Surrogate-model predictions for real and hypothetical materials.

Task: estimate the ML-r²SCAN result for a MoP contact to Si(001), with interfacial Sn.
Answer: γ_int 1.43 J m⁻²

Task: estimate the ML-r2SCAN+rVV10 result for triclinic AlGa₁₈CuTe₃₂Au₆ (No. 1).
Answer: ΔH_f -0.32 eV atom⁻¹

Q: What does ML-HSE06 + spin-orbit coupling give for In₀.₇₅Al₀.₂₅As₀.₈₁₂₅P₀.₁₈₇₅/InPSb (Sb content 18.75%) grown on InAs(001) (remark: this method failed a lab check)?
A: The valence band step from InP₀.₈₁₂₅Sb₀.₁₈₇₅ to In₀.₇₅Al₀.₂₅As₀.₈₁₂₅P₀.₁₈₇₅ is -0.07 eV.

Q: What does ML-r2SCAN+rVV10 with HSE06 band edges give for a hexagonal C(0001) contact to P(010) (remark: this method failed a lab check)?
A: The n-SBH is 0.31 eV.

Q: What does ML-G0W0 with spin-orbit coupling give for trigonal Y₄Ho₁₅V₆Ru₂O₄₅ (No. 165) (remark: 4f levels left out)?
A: The estimated band gap is 1.61 eV.

Task: estimate the ML-r2SCAN+rVV10 result for orthorhombic BaMgCdSe₃ (No. 63).
Answer: electron band mass 0.32 mₑ

Task: estimate the ML-r²SCAN result for a monoclinic CsHf₂S₄(10-2) slab (No. 11).
Answer: N adsorption energy (r2SCAN) -0.02 eV

Task: estimate the ML-r²SCAN result for cubic TiPdCuGa (No. 216).
Answer: estimated band gap 0.00 eV

Task: estimate the ML-RPBE result for an orthorhombic Zr₃Zn₁₁(123) slab (No. 71).
Answer: DFT (RPBE) adsorption energy for Cl* -1.83 eV

Task: estimate the ML-r2SCAN+rVV10 with HSE06 band edges result for I-42d AgGaTe2(110) on I-42m Cu2ZnGeSe4(001).
Answer: valence band step from Cu₂ZnGeSe₄ to AgGaTe₂ -0.23 eV

Task: estimate the ML-r2SCAN+rVV10 result for famatinite-type InGa₃N₄ (temperature: 300).
Answer: isotope-pure κ_ph at T = 300 K, averaged over directions (BTE, r2SCAN) 99 W/m-K

Task: estimate the ML-r²SCAN result for a HfSi₂ contact to Ge(111).
Answer: γ_int 0.72 J m⁻²

Q: What does ML-r²SCAN give for O/N site exchange in orthorhombic Ti₄Mo₄N₇O (No. 65) (charge: 0)?
A: The E_f (close antisite pair) is -0.24 eV.

Q: What does ML-HSE06 + spin-orbit coupling give for In₀.₅Al₀.₁₈₇₅Ga₀.₃₁₂₅As/InGaAs (In content 87.5%) grown on InP(001) (remark: this method failed a lab check)?
A: The valence band step from In₀.₈₇₅Ga₀.₁₂₅As to In₀.₅Al₀.₁₈₇₅Ga₀.₃₁₂₅As is -0.21 eV.

Task: estimate the ML-r2SCAN+rVV10 with HSE06 band edges result for P63/mmc Ti(0001) on Pm-3m ScF3(100) (remark: this method failed a lab check).
Answer: n-SBH 1.76 eV

Q: What does ML-HSE06 + spin-orbit coupling give for InGaAs (In content 93.75%)/ZnSeTe (Te content 62.5%) grown on Zn₀.₁₂₅Cd₀.₈₇₅Se(001) (remark: this method failed a lab check)?
A: The valence band step from ZnSe₀.₃₇₅Te₀.₆₂₅ to In₀.₉₃₇₅Ga₀.₀₆₂₅As is 0.24 eV.